In what follows, the ML-estimated atomic volume of Ge5Nd2Re3 (space group P4/mnc) is taken as 19.18 Å³.

In what follows, the ML-estimated atomic volume of H2O3Ti is taken as 9.26 Å³.

In what follows, the ML-estimated atomic volume of Ag2O19Ru6S3 is taken as 11.43 Å³.

In what follows, the ML-estimated atomic volume of NiO6SiTe is taken as 10.21 Å³.

In what follows, the ML-estimated atomic volume of Ag3Br6Lu is taken as 28.1 Å³.

In what follows, the ML-estimated atomic volume of NdH7CSe2NO8 is taken as 11.24 Å³.

In what follows, the ML-estimated atomic volume of CaFe3O12Ti4 is taken as 10.16 Å³.

In what follows, the ML-estimated atomic volume of K3Ni5Sr is taken as 28.6 Å³.

In what follows, the ML-estimated atomic volume of B2HoMn2 is taken as 12.07 Å³.

In what follows, the ML-estimated atomic volume of Na4H2RuCs6O13 is taken as 18.47 Å³.

In what follows, the ML-estimated atomic volume of TlGaCl4 is taken as 29.6 Å³.

In what follows, the ML-estimated atomic volume of Ni4O15SeSi3Zn2 is taken as 11.16 Å³.